amorphous Si-B-Mg-O-N (cation ratio Si:B:Mg = 51:37:12, N/(N+O) = 0.26) | ML-r2SCAN+rVV10 (remark: a learned potential made the glass) | formation energy -2.28 eV/atom